To the reader: each result here is what a machine-learned model estimates the named functional would give, not a calculation or measurement. Some random noise has been added.

The table lists the ML-predicted r2SCAN dopant segregation energy (best interface site relative to the semiconductor interior, negative if the interface is preferred) for an interstitial tungsten atom sitting between the Fe3Si film and the SiGe (110) surface (remark: an idealized interface) as -3.6 eV.
For a system consisting of Pd (111)/PdCoO2 (01-12) with 2.9e14 atoms/cm² of sulfur between film and substrate (remark: not checked against measurements), the ML-predicted r2SCAN interfacial work of separation is 0.96 J/m².
At the ML-predicted HSE06 level, the binding energy (positive if they attract) (between neutral defects) for the hafnium-scandium pair (Hf_Si–Scᵢ) in zincblende SiGe (No. 216, ordered alloy structure) is 1.9 eV.
The entry for substitutional carbon on the Si site at the SiGe (001) face beneath a layer of V5Si3 (remark: an idealized interface) records the ML-predicted r2SCAN interface segregation energy (lowest-energy interface site minus semiconductor bulk site) as about -1.6 eV.
Note that the ML-predicted HSE06 E_bind (isolated defects minus complex) for neutral defects for a pair made of Be on the Ga site and Li on the Ga site in AsGa is 0.36 eV.
We report the ML-predicted r2SCAN segregation energy (energy change on moving the dopant from inside the semiconductor to its most stable interface site) for selenium substituting for Si at the buried interface of TiB-covered Si (001) (remark: an idealized interface) as -2.2 eV.
We consider interstitial aluminum attached to the dopant-decorated vacancy ZnV in Si, for which the ML-predicted HSE06 incremental binding energy (separate cluster and interstitial minus the combined complex, all neutral) is 4.8 eV.
Within the ML-predicted HSE06 approximation, the neutral binding energy (referenced to the two isolated neutral defects, positive if pairing is favoured) for a pair of adjacent defects in 1L MoTe2 comprising substitutional manganese on the Te site and an added copper atom on top of the layer takes the value 1.2 eV.
In the ML-predicted r2SCAN description of the Nb/Ge (001) heterointerface hosting interstitial zirconium (remark: an idealized interface), the segregation energy (best interface site versus semiconductor bulk, negative values favour pile-up) is about -3.1 eV.
